formula & symmetry & theory & static dielectric constant κ \\
\hline
Cs$_2$Pt$_3$ScS$_6$ & Fmmm, No. 69 & ML-r2SCAN+rVV10 and PBEsol+U & 11.1 \\
Sb2CF2 & R-3m & ML-r2SCAN and r2SCAN+rVV10 & 27.1 \\
BiCdO2Cl & P4mm & ML-r2SCAN & 17.6 \\
Sr$_3$Sb$_6$Si$_4$O$_{26}$ & P-62m, No. 189 & ML-r2SCAN & 11.2 \\
NaScF$_4$ & C2/m, No. 12 & ML-r2SCAN & 6.8 \\
SrCaBiTaO$_6$ & R3, No. 146 & ML-r2SCANh & 30.4 \\
Lu2ZnAu2Te5 & P3m1 & ML-HSEsol & 13.5 \\
CsCu3S2 & P-3m1 & ML-r2SCAN and r2SCAN+rVV10 & 6.7 \\